Properties predicted by machine learning for real and hypothetical materials (not simulated directly).

Formula & Space group & System & Theory & Remark & Result \\
\hline
hexagonal Os$_{2}$Th & P6$_{3}$/mmc & (0001) slab & ML-r2SCAN & - & surface energy 2.09 J m⁻² \\
Ni5Se8 & F-43m & (311) surface & ML-r2SCAN+rVV10 & - & work function Φ 5.29 eV \\
orthorhombic WTl$_{2}$O$_{4}$ & Fddd & (010) slab & ML-r2SCAN+rVV10 & - & ionization energy 6.23 eV \\
orthorhombic V$_{6}$NbMg$_{13}$F$_{40}$ & Pmmm & - & ML-r2SCAN+U & - & E$_{form}$ -3.52 eV atom⁻¹ \\
monolayer GaS on Bi(01-12) & - & - & ML-r2SCAN+rVV10 with HSE06 band edges & this method failed a lab check & n-type Schottky barrier 0.62 eV \\
BaFe2Al9 & P6/mmm & neutral Fe vacancy, Fe-rich & ML-r2SCAN & - & E$_{f}$ 2.00 eV \\
monoclinic InYSe$_{3}$ & P2$_{1}$/m & - & ML-r2SCAN+rVV10 & without LO-TO splitting & maximum zone-center phonon frequency (no LO-TO splitting) 251 cm^-1 \\
amorphous Si89B11 oxynitride with 48% N & - & - & ML-r2SCAN+rVV10 & a learned potential made the glass & volumetric mass density 2.61 g/cm3 \\
glassy tin-arsenic-sulfur (47 at.% Sn, 42 at.% As and 11 at.% S) & - & - & ML-r2SCAN+rVV10 & a learned potential made the glass & formation energy per atom (E$_{form}$) -0.03 eV atom⁻¹ \\
rhombohedral PbBa$_{2}$Sb$_{2}$O$_{8}$ & R$\bar{3}$m & - & ML-r2SCAN & - & bulk modulus B 70 GPa \\
tetragonal NiK$_{2}$O$_{2}$ & I4/mmm & - & ML-r2SCAN+U+rVV10 and HSE06 & - & static dielectric constant κ 5.89 \\
amorphous Ge26Si27Te33N14 & - & - & ML-r2SCAN+D3 & a learned potential made the glass & formation energy per atom (ΔE$_{f}$) -0.13 eV atom⁻¹ \\